# Machine-learning estimates (not first-principles results)

[ML-r2SCAN+rVV10] TaCaKS4 in P21/m, monoclinic: E_CB2 − E_CB1 = 0.16 eV